Formula  Space group  Method  Shear modulus [GPa]
Hf₂C  P-3m1, No. 164  ML-r²SCAN  67